Surrogate-model predictions for possibly hypothetical materials (not simulated directly):

We ran ML-r2SCAN+rVV10, without spin-orbit coupling, over all directions on Li₅ScS₄ (space group #59) and found that its CBM effective mass is 1.56 m₀.